Surrogate-model predictions

Formula, Functional, Remark, W_sep [J/m2]
tetragonal BaTiO₃(110) grown on RuSi(110), ML-predicted r2SCAN+rVV10, -, 1.4
Cs₂P₃(111) grown on BaS₃(101), ML-predicted r2SCAN+rVV10, -, 0.4
CrB₄(100) grown on cubic CdS(110), ML-predicted r2SCAN+rVV10, this method failed a lab check: work of separation, 2.1
Fm-3m SrF2(110) on F-43m CuI(100), ML-predicted r2SCAN+rVV10, -, 0.3
TmMg(110) grown on PrCd(111), ML-predicted r2SCAN+rVV10, -, 1.9
InP(110) grown on PtAs₂(110), ML-predicted r2SCAN+rVV10, -, 1.5
Na(110) grown on SrNbO₃(010), ML-predicted r2SCAN+rVV10, -, 0.6
ZnSe(111)A grown on GaSe(0001) (P6₃/mmc), ML-predicted r2SCAN+rVV10, -, 0.2
cubic PbTiO₃(110) grown on ScF₃(100), ML-predicted r2SCAN+rVV10, -, 1.4
LaH₂(111) grown on AuSn(0001), ML-predicted r2SCAN+rVV10, -, 2.1
Ni₂B(110) grown on ScNi₂(111), ML-predicted r2SCAN+rVV10, -, 4.3
Pd₁₆S₇(110) grown on YIr₂(110), ML-predicted r2SCAN+rVV10, -, 3.6
Hf₂Ge(211) grown on BaNb₇O₉(001), ML-predicted r2SCAN+rVV10, -, 1.7
PdCoO₂(0001) grown on rhombohedral MoS₂(0001), ML-predicted r2SCAN+rVV10, this method failed a lab check: work of separation, 2.5
Rh(110) grown on Li₂PdO₂(001), ML-predicted r2SCAN+rVV10, this method failed a lab check: work of separation, 1.6
TaO₂(100) grown on TaAs₂(101̄), ML-predicted r2SCAN+rVV10, -, 0.8
V₃Sb(100) grown on Ta₃Al₂C(100), ML-predicted r2SCAN+rVV10, -, 4.6
Fm-3m GeTe(100) on R-3m CuRhO2(01-12), ML-predicted r2SCAN+rVV10, -, 1.6
ScPt(110) grown on GdAlO₃(001), ML-predicted r2SCAN+rVV10, this method failed a lab check: work of separation, 1.5
P6322 BaAl2O4(0001) on P21/c La2Si2O7(001), ML-predicted r2SCAN+rVV10, -, 2.1
BaSnO₃(110) grown on tetragonal BaTiO₃(110), ML-predicted r2SCAN+rVV10, -, 3.2
TiSi₂(001) (Fddd) grown on BAs(110), ML-predicted r2SCAN+rVV10, this method failed a lab check: work of separation, 2.1
Pd(100) grown on Y₂GeO₅(201̄), ML-predicted r2SCAN+rVV10, this method failed a lab check: work of separation, 1.3
Mg(0001) grown on BaO₂(001), ML-predicted r2SCAN+rVV10, this method failed a lab check: work of separation, 5.3